Neural-network predictions for real and hypothetical materials (not simulated directly).

Within ML-r²SCAN+rVV10, a film of TiAl (101) on C-terminated WC (0001) (remark: this method failed a lab check) is found to have a work of separation W<sub>sep</sub> of 6.34 J/m².

Within ML-r²SCAN+rVV10, a film of Pd (111) on Al-terminated Ti<sub>2</sub>AlN (0001) (remark: this method failed a lab check) is found to have a work of separation W<sub>sep</sub> of 4.72 J/m².

Within ML-r²SCAN+rVV10, Sn(100) on LiNbO3(11−20) (lithium niobate structure) (remark: this method failed a lab check) is found to have a work of separation W<sub>sep</sub> of 0.43 J/m².

Cr(110) on TiSi-ended Ti5Si3(0001) (Mn5Si3 structure) was studied in ML-r²SCAN+rVV10 (remark: this method failed a lab check), where its work of separation W<sub>sep</sub> equals 3.74 J/m².

a film of Pt (111) on YF<sub>3</sub> (111) was studied in ML-r²SCAN+rVV10 (remark: this method failed a lab check), where its work of separation W<sub>sep</sub> equals 0.58 J/m².

Within ML-r²SCAN+rVV10, a film of Ir (111) on Ta<sub>2</sub>Si (112) (remark: this method failed a lab check) is found to have a work of separation W<sub>sep</sub> of 5.31 J/m².

Within ML-r²SCAN+rVV10, a film of Pt (001) on C-terminated Ti<sub>3</sub>AlC (111) (remark: this method failed a lab check) is found to have a work of separation W<sub>sep</sub> of 5.45 J/m².

a film of Ni (111) on TiO2-terminated BaTiO<sub>3</sub> (001) was studied in ML-r²SCAN+rVV10 (remark: this method failed a lab check), where its work of separation W<sub>sep</sub> equals 1.78 J/m².

Ir(111) on VSi2(0001) (C40 structure) was studied in ML-r²SCAN+rVV10 (remark: this method failed a lab check), where its work of separation W<sub>sep</sub> equals 5.18 J/m².

Within ML-r²SCAN+rVV10, Pb(001) on W-ended WC(0001) (tungsten carbide structure) (remark: this method failed a lab check) is found to have a work of separation W<sub>sep</sub> of 2.26 J/m².

Mo(110) on Pt2Si(112) (ThH2 structure) was studied in ML-r²SCAN+rVV10 (remark: this method failed a lab check), where its work of separation W<sub>sep</sub> equals 4.24 J/m².

a film of Ni (001) on MoB<sub>2</sub> (01−12) was studied in ML-r²SCAN+rVV10 (remark: this method failed a lab check), where its work of separation W<sub>sep</sub> equals 4.26 J/m².

a film of Al (111) on Nb-terminated NbB<sub>2</sub> (0001) was studied in ML-r²SCAN+rVV10 (remark: this method failed a lab check), where its work of separation W<sub>sep</sub> equals 4.12 J/m².

Within ML-r²SCAN+rVV10, Ag(001) on ScB2(10−11) (aluminium diboride structure) (remark: this method failed a lab check) is found to have a work of separation W<sub>sep</sub> of 2.18 J/m².

a film of Cu (001) on CaO (001) was studied in ML-r²SCAN+rVV10 (remark: this method failed a lab check), where its work of separation W<sub>sep</sub> equals 0.88 J/m².

Within ML-r²SCAN+rVV10, a film of Cu (001) on Y<sub>2</sub>SiO<sub>5</sub> (−111) (remark: this method failed a lab check) is found to have a work of separation W<sub>sep</sub> of 1.08 J/m².

Sc(0001) on Nb2C(01−11) (anti-CdI2 structure) was studied in ML-r²SCAN+rVV10 (remark: this method failed a lab check), where its work of separation W<sub>sep</sub> equals 3.56 J/m².

Be(0001) on TiSi(001) (FeB structure) was studied in ML-r²SCAN+rVV10 (remark: this method failed a lab check), where its work of separation W<sub>sep</sub> equals 2.66 J/m².

Within ML-r²SCAN+rVV10, a film of Rh (111) on TiSi-terminated Ti<sub>5</sub>Si<sub>3</sub> (10−11) (remark: this method failed a lab check) is found to have a work of separation W<sub>sep</sub> of 4.99 J/m².

CuZn(110) on C(110) (diamond structure) was studied in ML-r²SCAN+rVV10 (remark: this method failed a lab check), where its work of separation W<sub>sep</sub> equals 3.29 J/m².

Within ML-r²SCAN+rVV10, a film of Al (001) on ZrSiO<sub>4</sub> (101) (remark: this method failed a lab check) is found to have a work of separation W<sub>sep</sub> of 1.20 J/m².

V(110) on CuAlO2(01−12) (delafossite structure) was studied in ML-r²SCAN+rVV10 (remark: this method failed a lab check), where its work of separation W<sub>sep</sub> equals 2.62 J/m².

Within ML-r²SCAN+rVV10, a film of AgMg (110) on tungsten carbide-type TaN (10−10) (remark: this method failed a lab check) is found to have a work of separation W<sub>sep</sub> of 1.64 J/m².

Within ML-r²SCAN+rVV10, a film of Ag (111) on Ga-terminated Ti<sub>2</sub>GaC (0001) (remark: this method failed a lab check) is found to have a work of separation W<sub>sep</sub> of 2.22 J/m².

CuAu(101) on Li2SiO3(100) (lithium metasilicate structure) was studied in ML-r²SCAN+rVV10 (remark: this method failed a lab check), where its work of separation W<sub>sep</sub> equals 0.51 J/m².

Within ML-r²SCAN+rVV10, a film of Os (0001) on SrMoO<sub>4</sub> (112) (remark: this method failed a lab check) is found to have a work of separation W<sub>sep</sub> of 0.94 J/m².

Fe(110) on Co-ended CoSi(111) (FeSi structure) was studied in ML-r²SCAN+rVV10 (remark: this method failed a lab check), where its work of separation W<sub>sep</sub> equals 4.08 J/m².

Within ML-r²SCAN+rVV10, a film of Ir (001) on YB-terminated YB<sub>2</sub> (11−21) (remark: this method failed a lab check) is found to have a work of separation W<sub>sep</sub> of 4.76 J/m².

Pb(111) on VB(101) (CrB structure) was studied in ML-r²SCAN+rVV10 (remark: this method failed a lab check), where its work of separation W<sub>sep</sub> equals 1.82 J/m².

a film of Ga (010) on YVO<sub>4</sub> (100) was studied in ML-r²SCAN+rVV10 (remark: this method failed a lab check), where its work of separation W<sub>sep</sub> equals 0.63 J/m².

Within ML-r²SCAN+rVV10, a film of Ag (001) on Ni<sub>2</sub>B (101) (remark: this method failed a lab check) is found to have a work of separation W<sub>sep</sub> of 2.73 J/m².

a film of Cd (0001) on Si<sub>2</sub>N<sub>2</sub>O (010) was studied in ML-r²SCAN+rVV10 (remark: this method failed a lab check), where its work of separation W<sub>sep</sub> equals 1.02 J/m².